Machine-learning estimates for known or invented materials (not first-principles results):

O₈Ti₃Zn₂ (C2/m, No. 12)
functional: ML-r2SCANh
static dielectric constant: 57.0

Ba6GeTe3Se3S (P-1)
functional: ML-r2SCAN and r2SCAN+rVV10
static dielectric constant: 16.9

Al₂Ba₃O₁₂SrTa₂ (P-1, No. 2)
functional: ML-HSEsol
static dielectric constant: 29.6

InPSeZn (R3m, No. 160)
functional: ML-r2SCAN and r2SCAN+rVV10
static dielectric constant: 11.2

AlAsCuO₁₂Sr₄W (I4/mmm, No. 139)
functional: ML-r2SCAN and HSE06
static dielectric constant: 24.5

Br₄ClCu₄Na (I2₁2₁2₁, No. 24)
functional: ML-HSEsol
static dielectric constant: 5.81

CrLaO₆Ti (P4₂nm, No. 102)
functional: ML-r2SCAN+U and HSE06
static dielectric constant: 86

YCuF6 (R-3)
functional: ML-r2SCAN and HSE06
static dielectric constant: 7.1

Ag₂SeO₃ (silver(I) selenite) (P2₁/c, No. 14)
functional: ML-r2SCAN+U and HSE06
static dielectric constant: 9.8

MgBeS2 (I-42d)
functional: ML-HSEsol
static dielectric constant: 6.9

Cl₆Fr₂Sn (P2/m, No. 10)
functional: ML-r2SCAN and r2SCAN+rVV10
static dielectric constant: 5.56

Ca2TiGeO6 (P21/c)
functional: ML-HSE06
static dielectric constant: 31.6

Be4AlC2HS (P63mc)
functional: ML-r2SCAN+rVV10
static dielectric constant: 12.1

Ba₃Ge₇La₂P₁₂RaSb₄ (P-1, No. 2)
functional: ML-r²SCAN
static dielectric constant: 19.3

Ba₄Ca₂Mg₃S₅Te₄ (C2/c, No. 15)
functional: ML-r2SCAN and r2SCAN+rVV10
static dielectric constant: 12.0

Ag2Ga2TeS3 (C2)
functional: ML-r²SCAN
static dielectric constant: 10.1

BiTaO₄ (bismuth orthotantalate) (P-31m, No. 162)
functional: ML-r2SCAN+U and HSE06
static dielectric constant: 74

NiSc2O4 (P1)
functional: ML-r2SCAN+U and HSE06
static dielectric constant: 13.9

Tl2Sn2S3 (C2/c)
functional: ML-r2SCAN and r2SCAN+rVV10
static dielectric constant: 48.5

Mn₉MoO₁₈Sr₅Ti (P-1, No. 2)
functional: ML-r2SCAN+U, with HSE06's ε∞
static dielectric constant: 19.2

CsBaLaIrO6 (F-43m)
functional: ML-r²SCAN
static dielectric constant: 29.2

BaNiO₂ (Cmcm, No. 63)
functional: ML-r²SCAN
static dielectric constant: 18.5

pyrochlore cadmium pyroantimonate
functional: ML-r²SCAN
static dielectric constant: 13.4

Ag₂SeTe₃Y₂ (Cm, No. 8)
functional: ML-r2SCAN and r2SCAN+rVV10
static dielectric constant: 17.6

InLa₂N₄Sc (Pm-3m, No. 221)
functional: ML-r²SCAN
static dielectric constant: 113

In₃S₄Sb (Pmn2₁, No. 31)
functional: ML-r2SCAN and r2SCAN+rVV10
static dielectric constant: 22.0

Be₁₂Hg₇O₁₄Se₂Te₃ (I-42d, No. 122)
functional: ML-HSEsol
static dielectric constant: 13.6

Mg7Zn3O10 (Pmmm)
functional: ML-r²SCAN
static dielectric constant: 12.8

Cd₃HgS₄ (P-43m, No. 215)
functional: ML-r2SCAN and r2SCAN+rVV10
static dielectric constant: 11.3

Cd₅I₁₄K₃Sm (P1, No. 1)
functional: ML-r2SCAN and r2SCAN+rVV10
static dielectric constant: 7.7

Ca₂O₈TeW (Pnc2, No. 30)
functional: ML-PBEsol+U
static dielectric constant: 11.4

F₁₁LaZr₂ (Ibam, No. 72)
functional: ML-r²SCAN
static dielectric constant: 9.0